Neural-network predictions for possibly hypothetical materials (not first-principles results):

According to ML-DFT-r2SCAN, rhombohedral Mg₃Sc₃B₃N₂ (space group R3̄) has a cohesive energy of the solid of 5.01 eV/atom.